ML estimates for known or invented materials.

With ML-r2SCAN+rVV10, we obtain for CrBi2Zn in R-3m an unscreened Drude plasma energy of 5.87 eV.
Calculations on a neutral vacancy on the Se sublattice (v(Se)) in Si4VSe8 in P63/mmc (Se-rich) with ML-r²SCAN yield a variation of the total magnetic moment of 0.01 Bohr magnetons.
With ML-r²SCAN, we obtain for IrCrPd2 in Fm-3m a magnetization of 0.006 T.
With ML-r2SCAN+U, we obtain for Zr3MnO6 in Pna21 a magnetization of 0.004 T.
Calculations on BaPdO5Bi in C2/c with ML-r²SCAN yield a vt of 1.89 km s⁻¹.
With ML-HSE, we obtain for BeCdTe2 in Pmc21 a normal-incidence reflectance below the band gap of 0.202.
Calculations on Ga3Au8Ca3 in Immm with ML-r²SCAN yield an interband part of Im ε(ω) at a photon energy of 0.75 eV of 69.
Calculations on ZnAuPdCa in R3m with ML-r²SCAN yield a mean imaginary dielectric constant ε₂ due to interband transitions at wavelengths of 800 to 2500 nm of 29.3.